crystal & space group & case & theory & remark & result \\
\hline
MgCu5Pd2 & I4/mmm, No. 139 & - & ML-r2SCAN & probably metallic, and in good metals electrons carry most of the heat & minimum lattice thermal conductivity 0.99 W/(m K) \\
Co2Sr3PI & Fdd2, No. 43 & - & ML-HSE06 & - & estimated least direct gap 1.24 eV \\
ordered Ga1.5Al0.5O3 & R-3, No. 148 & substitutional silicon impurity at the aluminum site & ML-r²SCAN with HSE06 band edges & further charges may be stable & transition level below conduction band (+1/0) 0.00 eV \\
Ca2AgGaS4 & P1, No. 1 & - & ML-r2SCAN & - & estimated least direct gap with spin-orbit coupling 2.48 eV \\
Fmmm Cs2P3(111) on Fd-3m ZnGa2O4(111) & - & - & ML-r²SCAN+rVV10 with HSE06 band edges & - & conduction offset (film less substrate) -0.48 eV \\
ZnIn2Sn3 & Pmmm, No. 47 & - & ML-r2SCAN & probably metallic, and in good metals electrons carry most of the heat & minimum lattice thermal conductivity 0.329 W/(m K) \\
AgMg2AlTe4 & I-42m, No. 121 & silver antisite on the magnesium site & ML-r²SCAN+rVV10 with HSE06 band edges & further charges may be stable & transition level below conduction band (0/-1) 2.17 eV \\
ordered GaSe2.5S6.5 & P-1, No. 2 & - & ML-r²SCAN+rVV10 & - & distance to the next valence band 0.037 eV \\
amorphous 88.9TiO2–6.7Al2O3–4.4La2O3 (mol%) & - & - & ML-r²SCAN+rVV10 & a learned potential made the glass & mean bond length 1.998 Å \\
PtNi4ZnS2 & R-3m, No. 166 & - & ML-r2SCAN & - & absorption of a small sphere in water (700 to 1350 nm) 5.52 μm²/μm³ \\
Ca16RuGe7O32 & Cm, No. 8 & - & ML-r2SCAN & - & cohesive energy 5.47 eV/atom \\
La2Au2Ge3 & Cmcm, No. 63 & - & ML-r2SCAN & - & interband ε2 (0.75 eV) 35.0 \\
Pu5In6 & C2/m, No. 12 & - & ML-r2SCAN & - & lowest plasma frequency 1.45 eV \\
I4/mmm In(001) on P21/m Ir4Si5(001) & - & - & ML-r²SCAN+rVV10 & - & contact potential -0.57 eV \\
Tl4Cr4In6Fe6Cl35 & Imma, No. 74 & - & ML-r²SCAN+U+rVV10 & - & net moment 0.046 μB/atom \\
NaCr3Se5 & C2/m, No. 12 & - & ML-r2SCAN & - & distance to the next valence band of its spin 0.059 eV \\